Machine-learning estimates, not calculations

* ZrW2(111) grown on NbTe2(20-1): ML-r2SCAN+rVV10 separation work 2.43 J m⁻²
* Cd(0001) grown on Nb4O5(100): ML-r2SCAN+rVV10 separation work 1.98 J m⁻²
* Co2MnGa(110) grown on Mg2Si(111): ML-r2SCAN+rVV10 (remark: this method failed a lab check: work of separation) separation work 1.84 J m⁻²
* Pm-3m PrB6(111) on Fm-3m Ag(110): ML-r2SCAN+rVV10 separation work 1.4 J m⁻²
* 6H SiC(0001)B grown on PtS2(0001): ML-r2SCAN+rVV10 separation work 0.81 J m⁻²
* LaSF(101) grown on ZrOS(100): ML-r2SCAN+rVV10 separation work 1.49 J m⁻²
* SiC(110) (F-43m) grown on Zn2SnO4(010) [spinel (110)]: ML-r2SCAN+rVV10 separation work 4.8 J m⁻²
* WSi2(001) grown on KCl(110): ML-r2SCAN+rVV10 (remark: this method failed a lab check: work of separation) separation work 0.39 J m⁻²
* SrSn2As2(0001) grown on FePt(100): ML-r2SCAN+rVV10 separation work 2.23 J m⁻²
* Al(100) grown on NiO(100): ML-r2SCAN+rVV10 (remark: this method failed a lab check: work of separation) separation work 1.23 J m⁻²
* cubic CdSe(110) grown on CuGaSe2(101): ML-r2SCAN+rVV10 separation work 0.6 J m⁻²
* Pnma Ru2Si(001) on Im-3m V(100): ML-r2SCAN+rVV10 separation work 4.99 J m⁻²